Estimated by a model fitted to DFT

LaGa2(10-11) (P6/mmm)/NiB(110) (Cmcm)
functional: estimated r2SCAN+rVV10
work of separation per unit area: 2.9 J m⁻²

LuMg(100) (Pm-3m)/GaP(100) (F-43m)
functional: estimated r2SCAN+rVV10
remark: this method failed a lab check: work of separation
work of separation per unit area: 4.02 J m⁻²

HfRu(110) (Pm-3m)/NbPd3(001) (I4/mmm)
functional: estimated r2SCAN+rVV10
work of separation per unit area: 4.59 J m⁻²

Fm-3m HfC(100) on P21/m PbTi3O7(001)
functional: estimated r2SCAN+rVV10
remark: this method failed a lab check: work of separation
work of separation per unit area: 1.75 J m⁻²

Ni2Ge(100) (Pnma)/YRh2(100) (Fd-3m)
functional: estimated r2SCAN+rVV10
work of separation per unit area: 3.19 J m⁻²

Cmcm LaRh(010) on P63/mmc RhTe(10-11)
functional: estimated r2SCAN+rVV10
work of separation per unit area: 2.18 J m⁻²

Ir(110) (Fm-3m)/CoSn(10-10) (P6/mmm)
functional: estimated r2SCAN+rVV10
work of separation per unit area: 4.28 J m⁻²

Bi2MgO6(101) (P4_2/mnm)/LaCrO3(110) (Pnma)
functional: estimated r2SCAN+rVV10
work of separation per unit area: 2.24 J m⁻²

CuGaSe2(101) (I-42d)/Ho2O2Se(0001) (P-3m1)
functional: estimated r2SCAN+rVV10
work of separation per unit area: 0.4 J m⁻²

InSe(0001) (P6_3/mmc)/La2GeI2(0001) (R-3m)
functional: estimated r2SCAN+rVV10
work of separation per unit area: 0.17 J m⁻²

MgAu(111) (Pm-3m)/Nb(111) (Im-3m)
functional: estimated r2SCAN+rVV10
work of separation per unit area: 3.72 J m⁻²

MoSe2(0001) (P6_3/mmc)/SrY2O4(100) (Pnma)
functional: estimated r2SCAN+rVV10
work of separation per unit area: 0.4 J m⁻²

P63/mmc Ta2AlC(0001) on Fd-3m ZrW2(111)
functional: estimated r2SCAN+rVV10
work of separation per unit area: 6.7 J m⁻²

ZnPdF6(01-12) (R-3)/BeO(0001)A (P6_3mc)
functional: estimated r2SCAN+rVV10
work of separation per unit area: 0.87 J m⁻²

Fm-3m Ag(111) on Pm-3m PrB6(111)
functional: estimated r2SCAN+rVV10
work of separation per unit area: 1.55 J m⁻²

Ti3AlC2(0001) (P6_3/mmc)/ZnGa2O4(111) (Fd-3m)
functional: estimated r2SCAN+rVV10
remark: this method failed a lab check: work of separation
work of separation per unit area: 3.69 J m⁻²

HfO2(110) (Pca2_1)/P2O5(100) (Pnma)
functional: estimated r2SCAN+rVV10
work of separation per unit area: 0.82 J m⁻²

LaBi(100) (Fm-3m)/YZn(110) (Pm-3m)
functional: estimated r2SCAN+rVV10
work of separation per unit area: 1.44 J m⁻²

Mo(100) (Im-3m)/V3B2(100) (P4/mbm)
functional: estimated r2SCAN+rVV10
work of separation per unit area: 6.19 J m⁻²

CuScO2(11-20) (P6_3/mmc)/Ag2ZnSnS4(001) (I-42m)
functional: estimated r2SCAN+rVV10
work of separation per unit area: 0.79 J m⁻²

TaN(100) (Fm-3m)/BeS(100) (F-43m)
functional: estimated r2SCAN+rVV10
remark: this method failed a lab check: work of separation
work of separation per unit area: 1.51 J m⁻²

I4/mmm WSi2(001) on C2/m TiO(20-1)
functional: estimated r2SCAN+rVV10
work of separation per unit area: 2.8 J m⁻²

AlF3(0001) (R-3c)/Na3P(0001) (P6_3/mmc)
functional: estimated r2SCAN+rVV10
work of separation per unit area: 1.64 J m⁻²

MoS2(0001) (R3m)/CaPtO3(010) (Cmcm)
functional: estimated r2SCAN+rVV10
work of separation per unit area: 0.82 J m⁻²

Ca3VN3(100) (Cmcm)/SiO2(110) (I-42d)
functional: estimated r2SCAN+rVV10
work of separation per unit area: 2.31 J m⁻²

LaCuO3(10-14) (R-3c)/Sr3BiN(110) (Pm-3m)
functional: estimated r2SCAN+rVV10
remark: this method failed a lab check: work of separation
work of separation per unit area: 1.88 J m⁻²

ZnFe2O4(110) (Fd-3m)/Bi2Al4O9(100) (Pbam)
functional: estimated r2SCAN+rVV10
work of separation per unit area: 1.5 J m⁻²

Rh2P(111) (Fm-3m)/LuPd(100) (Pm-3m)
functional: estimated r2SCAN+rVV10
work of separation per unit area: 3.9 J m⁻²

Al3Sc(111)/BaO-terminated cubic perovskite-structured BaTiO3(001)
functional: estimated r2SCAN+rVV10
remark: this method failed a lab check: a work of adhesion's change between two substrates
interface separation energy: 0.74 J m⁻²

CoPt(100) (P4/mmm)/W2B(211) (I4/mcm)
functional: estimated r2SCAN+rVV10
work of separation per unit area: 5.41 J m⁻²

MnAl(001) (P4/mmm)/Bi2O2Se(112) (I4/mmm)
functional: estimated r2SCAN+rVV10
remark: this method failed a lab check: work of separation
work of separation per unit area: 1.87 J m⁻²

YbPd(111) (Pm-3m)/CaSnO3(01-12) (R-3)
functional: estimated r2SCAN+rVV10
remark: this method failed a lab check: work of separation
work of separation per unit area: 1.81 J m⁻²